# Estimates from a network trained on simulations

When NiAl(110) on top of V2O5(001) (shcherbinaite type) is calculated with ML-r2SCAN+rVV10 (remark: this method failed a lab check), the work of separation is 1.41 J m-2.

When Ti(0001) on top of MgB2(10−11) (aluminium diboride type) is calculated with ML-r2SCAN+rVV10 (remark: this method failed a lab check), the work of separation is 3.94 J m-2.

When Pt3Sn(111) on top of BaWO4(001) (scheelite type) is calculated with ML-r2SCAN+rVV10 (remark: this method failed a lab check), the work of separation is 0.58 J m-2.

When K(110) on top of TaC(110) (rock salt type) is calculated with ML-r2SCAN+rVV10 (remark: this method failed a lab check), the work of separation is 1.48 J m-2.

When Cu3Au(111) on top of Ta-terminated Ta2B(001) (CuAl2 type) is calculated with ML-r2SCAN+rVV10 (remark: this method failed a lab check), the work of separation is 4.07 J m-2.

We ran ML-r2SCAN+rVV10 on Ir(001) on top of RuSi(110) (caesium chloride type) (remark: this method failed a lab check) and found that its work of separation is 5.09 J m-2.

We ran ML-r2SCAN+rVV10 on CuAu(101) on top of Ga2O3(010) (β-gallia structure) (remark: this method failed a lab check) and found that its work of separation is 1.45 J m-2.

We ran ML-r2SCAN+rVV10 on Sr(001) on top of TiO2-terminated BaTiO3(001) (cubic perovskite type) (remark: this method failed a lab check) and found that its work of separation is 2.13 J m-2.